Estimates for ideal, clean interfaces

## Pnma MoGe2(001) on Fm-3m Cu(110)
ML-predicted r²SCAN+rVV10 results
interfacial work of separation: 3.01 J/m²

## orthorhombic Zn<sub>2</sub>SnO<sub>4</sub>(100) [spinel (110)] with a hexagonal Li<sub>3</sub>As(10-11) overlayer
ML-predicted r²SCAN+rVV10 results
interfacial work of separation: 2.04 J/m²

## cubic SrSe(100) with a stannite Cu<sub>2</sub>CdSnTe<sub>4</sub>(001) overlayer
ML-predicted r²SCAN+rVV10 results
interfacial work of separation: 0.54 J/m²

## tetragonal VNi<sub>3</sub>(112) with a cubic CoGa(110) overlayer
ML-predicted r²SCAN+rVV10 results
interfacial work of separation: 4.33 J/m²

## monoclinic Al<sub>2</sub>O<sub>3</sub>(100) with a fcc Ag(111) overlayer
ML-predicted r²SCAN+rVV10 results
remark: this method failed a lab check: work of separation
interfacial work of separation: 0.5 J/m²

## Pnma TiSi(001) on C2/m NbTe2(20-1)
ML-predicted r²SCAN+rVV10 results
interfacial work of separation: 1.4 J/m²

## cubic ZnGa<sub>2</sub>O<sub>4</sub>(110) with a bcc V(110) overlayer
ML-predicted r²SCAN+rVV10 results
remark: this method failed a lab check: work of separation
interfacial work of separation: 3.51 J/m²

## hexagonal Nb<sub>3</sub>S<sub>4</sub>(10-10) with a trigonal NiTe<sub>2</sub>(0001) overlayer
ML-predicted r²SCAN+rVV10 results
interfacial work of separation: 1.26 J/m²

## rhombohedral UO<sub>2</sub>F<sub>2</sub>(0001) with a rhombohedral SbI<sub>3</sub>(0001) overlayer
ML-predicted r²SCAN+rVV10 results
interfacial work of separation: 0.2 J/m²

## fcc Cu(111) with a bcc Li(100) overlayer
ML-predicted r²SCAN+rVV10 results
interfacial work of separation: 1.95 J/m²

## hexagonal Cr<sub>2</sub>AlC(10-10) with a cubic VN(100) overlayer
ML-predicted r²SCAN+rVV10 results
interfacial work of separation: 1.59 J/m²

## A15 Nb<sub>3</sub>Te(100) with a L12 NbRh<sub>3</sub>(100) overlayer
ML-predicted r²SCAN+rVV10 results
interfacial work of separation: 4.58 J/m²

## triclinic Bi<sub>4</sub>O<sub>7</sub>(010) with an orthorhombic Sr<sub>2</sub>PdO<sub>3</sub>(001) overlayer
ML-predicted r²SCAN+rVV10 results
interfacial work of separation: 0.57 J/m²

## trigonal Li<sub>2</sub>CeP<sub>2</sub>(0001) with a C40 TaGe<sub>2</sub>(0001) overlayer
ML-predicted r²SCAN+rVV10 results
remark: this method failed a lab check: work of separation
interfacial work of separation: 1.12 J/m²

## cubic Cu<sub>3</sub>NbS<sub>4</sub>(100) with a tetragonal TiAl<sub>3</sub>(001) overlayer
ML-predicted r²SCAN+rVV10 results
remark: this method failed a lab check: work of separation
interfacial work of separation: 1.82 J/m²

## orthorhombic Y<sub>3</sub>Ge<sub>5</sub>(011) with a CsCl-type PrHg(110) overlayer
ML-predicted r²SCAN+rVV10 results
interfacial work of separation: 1.85 J/m²

## tetragonal K<sub>2</sub>PdCl<sub>4</sub>(100) with a M'-GdTaO<sub>4</sub>(010) overlayer
ML-predicted r²SCAN+rVV10 results
interfacial work of separation: 0.25 J/m²

## hexagonal MoTe<sub>2</sub>(0001) with a β-W(111) overlayer
ML-predicted r²SCAN+rVV10 results
remark: this method failed a lab check: work of separation
interfacial work of separation: 1.96 J/m²

## tetragonal MnO<sub>2</sub>(110) with a fcc Pd(111) overlayer
ML-predicted r²SCAN+rVV10 results
remark: this method failed a lab check: work of separation
interfacial work of separation: 1.71 J/m²

## Pt(111) bonded to LiTaO<sub>3</sub>(11−20)
ML-predicted r²SCAN+rVV10 results
remark: this method failed a lab check: a work of adhesion's change between two substrates
interfacial work of separation: 1.33 J/m²

## cubic Ti<sub>2</sub>C(100) with a pyrite-type PdAs<sub>2</sub>(100) overlayer
ML-predicted r²SCAN+rVV10 results
interfacial work of separation: 2.72 J/m²

## monoclinic HfSe<sub>3</sub>(001) with a CaCu5-type ThIr<sub>5</sub>(0001) overlayer
ML-predicted r²SCAN+rVV10 results
remark: this method failed a lab check: work of separation
interfacial work of separation: 2.07 J/m²

## orthorhombic Si<sub>2</sub>N<sub>2</sub>O(010) with a fcc Pd(110) overlayer
ML-predicted r²SCAN+rVV10 results
remark: this method failed a lab check: work of separation
interfacial work of separation: 2.13 J/m²

## fcc Ni(111) with a rutile RuO<sub>2</sub>(101) overlayer
ML-predicted r²SCAN+rVV10 results
interfacial work of separation: 2.57 J/m²